Surrogate-model predictions for materials that may not exist:

## Y6Ti3Co3Ge10C [Cmce]
ML-DFT (r2SCAN) results
rms Fermi velocity: 2.52 ×10⁵ m/s

## CaLa2C2 (calcium lanthanum carbide) [P4/mbm]
ML-DFT (r2SCAN) results
rms Fermi velocity: 3.01 ×10⁵ m/s

## Hf6MnSi2 (hafnium manganese silicide) [P-62m]
ML-DFT (r2SCAN) results
rms Fermi velocity: 2.51 ×10⁵ m/s

## Rh-Mg-Pt compound RhMg9Pt2 [I41/amd]
ML-DFT (r2SCAN) results
rms Fermi velocity: 5.61 ×10⁵ m/s

## Ti4MoC5 (titanium molybdenum carbide) [R-3m]
ML-DFT (r2SCAN) results
rms Fermi velocity: 4.58 ×10⁵ m/s

## Pt-Ag-Au compound Pt6AgAu [P4/mmm]
ML-DFT (r2SCAN) results
rms Fermi velocity: 4.77 ×10⁵ m/s

## Zn5Bi4Fe [P4/mmm]
ML-DFT (r2SCAN) results
rms Fermi velocity: 7.89 ×10⁵ m/s

## Hf2Al12Zn3FeCu [R-3m]
ML-DFT (r2SCAN) results
rms Fermi velocity: 5.46 ×10⁵ m/s

## Sc5NbZnN5 [P-1]
ML-DFT (r2SCAN) results
rms Fermi velocity: 3.56 ×10⁵ m/s

## Ba-Ag-Al compound BaAgAl4 [Cmcm]
ML-DFT (r2SCAN) results
rms Fermi velocity: 6.99 ×10⁵ m/s

## Ca-Mn-Sn compound Ca3Mn3Sn [C2/m]
ML-DFT (r2SCAN) results
rms Fermi velocity: 2.21 ×10⁵ m/s

## V2Rh3Cu2 [R-3m]
ML-DFT (r2SCAN) results
rms Fermi velocity: 3.34 ×10⁵ m/s

## Pb2Sc8N7 (lead scandium nitride) [P6/mmm]
ML-r²SCAN+rVV10 results
rms Fermi velocity: 6.15 ×10⁵ m/s

## TiSi5Sb [P4/mmm]
ML-DFT (r2SCAN) results
rms Fermi velocity: 6.23 ×10⁵ m/s

## Ba-La-Mg compound BaLaMg4 [F-43m]
ML-DFT (r2SCAN) results
rms Fermi velocity: 3.64 ×10⁵ m/s

## U-Co-Ga-Al compound U4Co4GaAl [P2/m]
ML-DFT (r2SCAN) results
rms Fermi velocity: 1.69 ×10⁵ m/s

## Tm-Cu-Ga compound Tm6Cu2Ga [Fmmm]
ML-DFT (r2SCAN) results
rms Fermi velocity: 2.91 ×10⁵ m/s

## Th-Pb compound ThPb3 [Pm-3m]
ML-DFT (r2SCAN) results
rms Fermi velocity: 8.4 ×10⁵ m/s

## Ga2MoGeTe4 [I-4]
ML-r²SCAN+rVV10 results
rms Fermi velocity: 2.34 ×10⁵ m/s

## La2MgN3 (lanthanum magnesium nitride) [P-3m1]
ML-DFT (r2SCAN) results
rms Fermi velocity: 2.42 ×10⁵ m/s

## ReFe6B3 (rhenium iron boride) [P63mc]
ML-DFT (r2SCAN) results
rms Fermi velocity: 2.12 ×10⁵ m/s

## Sr6Ca4Nd2Zn3 [C2/m]
ML-DFT (r2SCAN) results
rms Fermi velocity: 2.20 ×10⁵ m/s

## Au2Ir3 [C2/m]
ML-DFT (r2SCAN) results
rms Fermi velocity: 4.29 ×10⁵ m/s

## La-Sr-Mg compound La3SrMg8 [P-3m1]
ML-DFT (r2SCAN) results
rms Fermi velocity: 3.01 ×10⁵ m/s